Task: estimate the ML-HSE06 hybrid DFT result for BaSn2F6·H2O in P-1.
Answer: estimated bandgap energy 4.84 eV

Task: estimate the ML-HSE06 hybrid DFT result for CsTl3C6O14 in P321.
Answer: estimated bandgap energy 4.74 eV

Q: What does ML-HSE06 hybrid DFT give for BaAg2SiS4 in P3_121?
A: The estimated bandgap energy is 2.75 eV.

Task: estimate the ML-HSE06 hybrid DFT result for K2LiAgTe2 in Ibam.
Answer: estimated bandgap energy 2.42 eV

Q: What does ML-HSE06 hybrid DFT give for CeInSb2 in C222_1?
A: The estimated bandgap energy is 0.00 eV.

Q: What does ML-HSE06 hybrid DFT give for C5H5CrN2O2 in P2_1/c?
A: The estimated bandgap energy is 3.87 eV.

Task: estimate the ML-HSE06 hybrid DFT result for Rb5Sr10Ac3La2Se20 in Cc.
Answer: estimated bandgap energy 3.05 eV

Task: estimate the ML-HSE06 hybrid DFT result for C13H15ClO3 in P2_1.
Answer: estimated bandgap energy 4.66 eV